Estimates for ideal, clean interfaces

Formula, Theory, Remark, Work of separation [J/m2]
ThP(100)/BaAg₅(0001) interface, ML-estimated r²SCAN+rVV10, -, 1.49
SrTiO₃(100)/CdF₂(111) interface, ML-estimated r²SCAN+rVV10, -, 0.85
P-3m1 Ag2F(01-11) on Pm-3m CsAu(110), ML-estimated r²SCAN+rVV10, this method failed a lab check: work of separation, 0.86
Yb(100)/ZrSi₂(001) interface, ML-estimated r²SCAN+rVV10, -, 2.2
P63/mmc RhTe(10-10) on F-43m InP(100), ML-estimated r²SCAN+rVV10, this method failed a lab check: work of separation, 1.65
P-62m Pd2Si(10-10) on R3m BaTiO3(11-20), ML-estimated r²SCAN+rVV10, this method failed a lab check: work of separation, 1.25
RbHoS₂(101̄4)/RuAl₂(001) interface, ML-estimated r²SCAN+rVV10, -, 1.01
K(110) on BaO-ended BaSnO3(001) (cubic perovskite structure), ML-estimated r²SCAN+rVV10, this method failed a lab check: a work of adhesion's change between two substrates, 0.52
NbSe₂(0001)/ZrTe₂(0001) interface, ML-estimated r²SCAN+rVV10, -, 0.31
HoHg(111)/LaN(100) interface, ML-estimated r²SCAN+rVV10, this method failed a lab check: work of separation, 1.63
Th(111)/Ti₅Si₃(101̄0) interface, ML-estimated r²SCAN+rVV10, -, 2.93
ZrH₂(101)/NbAs(001) interface, ML-estimated r²SCAN+rVV10, -, 3.17
LaRh(010)/K₂SnCl₆(110) interface, ML-estimated r²SCAN+rVV10, this method failed a lab check: work of separation, 1.33
Si(110)/Ba₄Sb₂O(101) interface, ML-estimated r²SCAN+rVV10, -, 1.4
Nb₄O₅(201)/Na₂O(111) interface, ML-estimated r²SCAN+rVV10, this method failed a lab check: work of separation, 0.89
LaMg₃(100)/HfW₂(100) interface, ML-estimated r²SCAN+rVV10, -, 3.36